{"formula": "Hf2MoMn8Al", "sg": "P3m1, #156", "xc": "ML-r²SCAN", "bulk modulus B [GPa]": 88}